compound; symmetry; system; functional; remark; result
MgIn2SnSb4; I-42m; -; ML-r2SCAN; -; Young's modulus 51 GPa
Cs3Mg2H7; I4/mmm; -; ML-r2SCAN; -; hole density of states mass 3.09 m_e
Be2BaV2O8; C2/m; -; ML-r²SCAN shifted to the HSE06 gap; -; predicted onset above band gap 0.093 eV
Ca2SiO4; P21/c; F on the O site, in the growth that favours it most; ML-r²SCAN with HSE06 band edges; further charges may be stable; formation energy with Fermi level at valence band top (charge -1) 7.73 eV
CH3Cl3Se; P21/c; -; ML-r²SCAN and r²SCAN+rVV10; -; electronic polarisability 14.9 Å³ per formula unit
SiGe (Ge fraction 0.1875)/SiGe (Ge fraction 0.53125) heterojunction (substrate: In0.125Al0.875As(001)); -; -; ML-HSE06 with spin–orbit coupling; -; predicted first layer's gap 0.58 eV
Cu2ZnGa; Pmmn; -; ML-r2SCAN; -; formation energy with spin-orbit coupling -0.09 eV/atom
Y3Nb2N5S2; I4/mmm; -; ML-r2SCAN; -; predicted gap slope with log volume 1.37 eV
AgTaI6; R-3; -; ML-HSE06; -; predicted least direct gap 1.41 eV
CaPd2Zr3; P6/mmm; -; ML-r2SCAN; -; predicted band gap with spin-orbit coupling 0.00 eV
FrYAl3RuCl18; P3112; -; ML-r²SCAN+rVV10; -; cohesive energy 3.66 eV/atom
HfSiP; F222; -; ML-r2SCAN; -; states at the Fermi level 0.275 per eV per atom